Nb (110) on M′-fergusonite-type YTaO$_4$ ($\bar{1}$11) / ML-r²SCAN+rVV10 with HSE06 band edges / electron barrier 1.44 eV
Co (0001) on HfO$_2$ (110) (polar orthorhombic hafnia type) / ML-r²SCAN+rVV10 with HSE06 band edges / electron barrier 2.76 eV
Sb (0001) on orthorhombic perovskite-type NaTaO$_3$ (120) / ML-r²SCAN+rVV10 with HSE06 band edges / electron barrier 0.35 eV
Pb (001) on ilmenite-type ZnTiO$_3$ (0001) / ML-r²SCAN+rVV10 with HSE06 band edges / electron barrier 1.87 eV
Cu(111) on BeO(10−10) (wurtzite structure) / ML-r²SCAN+rVV10 with HSE06 band edges / electron barrier 5.34 eV
Al (001) on fluorite-type PbF$_2$ (111) / ML-r²SCAN+rVV10 with HSE06 band edges / electron barrier 1.80 eV
Tl(0001) on LaOBr(001) (matlockite structure) / ML-r²SCAN+rVV10 with HSE06 band edges / electron barrier 1.00 eV
Bi (0001) on scheelite-type BaWO$_4$ (101) / ML-r²SCAN+rVV10 with HSE06 band edges / electron barrier 3.30 eV
Ag (001) on BN (0001) (layered boron nitride type) / ML-r²SCAN+rVV10 with HSE06 band edges / electron barrier 2.68 eV
Rh (111) on BaO-terminated cubic perovskite-type BaTiO$_3$ (001) / ML-r²SCAN+rVV10 with HSE06 band edges / electron barrier 2.37 eV
In (101) on rock salt-type KCl (001) / ML-r²SCAN+rVV10 with HSE06 band edges / electron barrier 2.68 eV
Cu (111) on matlockite-type LaOCl (001) / ML-r²SCAN+rVV10 with HSE06 band edges / electron barrier 1.83 eV
Co(0001) on YPO4(100) (zircon structure) / ML-r²SCAN+rVV10 with HSE06 band edges / electron barrier 3.66 eV
Pb (111) on Hf-terminated orthorhombic perovskite-type SrHfO$_3$ (010) / ML-r²SCAN+rVV10 with HSE06 band edges / electron barrier 2.46 eV
Sb (0001) on BN (0001) (layered boron nitride type) / ML-r²SCAN+rVV10 with HSE06 band edges / electron barrier 3.21 eV
Ir (001) on berlinite-type GaPO$_4$ (01$\bar{1}$2) / ML-r²SCAN+rVV10 with HSE06 band edges / electron barrier 2.81 eV
Pb (111) on bismite-type Bi$_2$O$_3$ ($\bar{1}$01) / ML-r²SCAN+rVV10 with HSE06 band edges / electron barrier 1.37 eV
Pt$_3$Sn (111) on Ga$_2$O$_3$ (11$\bar{2}$0) (corundum type) / ML-r²SCAN+rVV10 with HSE06 band edges / electron barrier 1.04 eV
W (110) on Sn-terminated orthorhombic perovskite-type SrSnO$_3$ (010) / ML-r²SCAN+rVV10 with HSE06 band edges / electron barrier 0.32 eV
V (110) on orthorhombic perovskite-type CaZrO$_3$ (001) / ML-r²SCAN+rVV10 with HSE06 band edges / electron barrier 0.91 eV
Ni (111) on fluorite-type SrF$_2$ (111) / ML-r²SCAN+rVV10 with HSE06 band edges / electron barrier 3.50 eV
Rh (111) on fluorite-type CaF$_2$ (111) / ML-r²SCAN+rVV10 with HSE06 band edges / electron barrier 4.21 eV
Pb (111) on TiO$_2$ (001) (anatase type) / ML-r²SCAN+rVV10 with HSE06 band edges / electron barrier 0.08 eV
Tl (0001) on orthorhombic perovskite-type YAlO$_3$ (001) / ML-r²SCAN+rVV10 with HSE06 band edges / electron barrier 3.27 eV
Ag (001) on fluorite-type BaF$_2$ (110) / ML-r²SCAN+rVV10 with HSE06 band edges / electron barrier 3.89 eV
Al$_3$Sc (111) on rock salt-type NaF (110) / ML-r²SCAN+rVV10 with HSE06 band edges / electron barrier 2.17 eV
TiN(001) on MgCO3(10−14) (calcite structure) / ML-r²SCAN+rVV10 with HSE06 band edges / electron barrier 1.39 eV
Ir(111) on ZnTiO3(10−14) (ilmenite structure) / ML-r²SCAN+rVV10 with HSE06 band edges / electron barrier 1.84 eV
Co (0001) on rock salt-type SrO (110) / ML-r²SCAN+rVV10 with HSE06 band edges / electron barrier 1.56 eV
Al (001) on orthorhombic perovskite-type CaTiO$_3$ (001) / ML-r²SCAN+rVV10 with HSE06 band edges / electron barrier 0.00 eV
Ag (111) on orthorhombic perovskite-type SrSnO$_3$ (001) / ML-r²SCAN+rVV10 with HSE06 band edges / electron barrier 0.44 eV
Ir (111) on rutile-type MgF$_2$ (100) / ML-r²SCAN+rVV10 with HSE06 band edges / electron barrier 3.50 eV